## SiO₂/HfO₂ (amorphous, oxide dipole layer with Mg/P = 75/25)
ML-r²SCAN results
remark: a learned potential made the glass; this method failed a lab check; the HfO2 is largely crystalline
threshold-voltage change (ΔV_TH): -0.314 V

## GaN/In₀.₃₇₅Al₀.₁₈₇₅Ga₀.₄₃₇₅N heterojunction, coherently strained to (101̄0)-oriented Al₀.₆₈₇₅Ga₀.₃₁₂₅N
ML-HSE06 with spin–orbit coupling results
remark: this method failed a lab check
barrier height for electrons going from GaN to In₀.₃₇₅Al₀.₁₈₇₅Ga₀.₄₃₇₅N: -0.76 eV